Surrogate-model predictions

1. NiSi2 (space group Fm-3m), B migration by the vacancy mechanism, fluorite-type, on Ni's site, paired with a vacancy of Ni: ML-DFT-r2SCAN migration barrier 2.85 eV
2. rock-salt magnesium monoxide (space group Fm-3m, no. 225), diffusion of interstitial Sn, q = 0: ML-DFT-HSE06 migration barrier 0.52 eV
3. monoclinic zirconium(IV) oxide (space group P2$_{1}$/c, no. 14), diffusion of interstitial C, q = +2: ML-DFT-HSE06 migration barrier 1.42 eV
4. hcp cobalt metal (space group P6$_{3}$/mmc, no. 194), vacancy-assisted diffusion of substitutional Fe on Co sites: surrogate DFT-r2SCAN migration barrier 0.74 eV